In place of calculations or measurements, all entries below give a machine-learned model's estimate of what the named method would yield. Some random noise has been added.

The ML-estimated HSE06 prediction for the neutral-pair binding energy of a pair of adjacent defects in polar orthorhombic HfO2 comprising the Al_i defect and the Cu interstitial is about 0.0 eV.
The table lists the ML-estimated r2SCAN segregation energy (best interface site versus semiconductor bulk, negative values favour pile-up) for the In-on-Si substitution at the interface of ScSi (CrB type) on SiGe(110) (remark: an idealized interface) as -1.09 eV.
Within the ML-estimated r2SCAN+rVV10 approximation, the relaxed film-substrate work of separation for the AgMg(110)/Si-ended 312 MAX-type Ti3SiC2(0001) interface after the addition of B at 0.50 monolayer coverage (remark: this method has passed no lab check, and failed one on pairs that react) takes the value 1.67 J/m2.
According to ML-estimated r2SCAN+rVV10, the relaxed interfacial work of separation for the interface between W(110) and tugarinovite-type WO2(111) containing 0.19 ML of N (remark: this method has passed no lab check, and failed one on pairs that react) equals 2.58 J/m².
Applied to a pair of adjacent defects in zinc-blende AlAs comprising the Au-on-Al substitution and Mn at an interstitial site, ML-estimated HSE06 gives the neutral complex binding energy as 2.25 eV.
This section concerns the F_Ge substitutional defect adjacent to one Pd atom in place of a host Ge atom in SiGe (F-43m), whose complex binding energy (sum of the two neutral formation energies minus that of the neutral pair) in ML-estimated HSE06 is 1.0 eV.
The entry for the Al-on-Si substitution at the interface that Si(001) forms with amorphous Al0.6Si0.4O1.7 (remark: an idealized interface; a learned potential made the glass) records the ML-estimated r2SCAN minimum segregation energy (interface minus semiconductor interior, at the most favourable site) as -0.97 eV.
The ML-estimated r2SCAN result for the bulk-to-interface transfer energy (dopant energy at the best interface site minus that in the semiconductor) of a single W interstitial located at the SiGe(001)/Ru (hcp) boundary (remark: an idealized interface) is -3.12 eV.
The value we adopt for the ML-estimated HSE06 pair dissociation energy (energy needed to split the neutral pair into isolated neutral defects) of substitutional Na on the Ge site in the first coordination shell of W at a site normally held by Ge in SiGe, ordered as zinc blende (the real alloy is random) is 1.37 eV.
The ML-estimated r2SCAN+rVV10 functional places the relaxed work of separation (impurity left on the energetically preferred surface) for W(110)/Ni2Si(210) (Co2Si structure) with 0.94 ML of N between film and substrate (remark: this method has passed no lab check, and failed one on pairs that react) at about 2.1 J/m2.
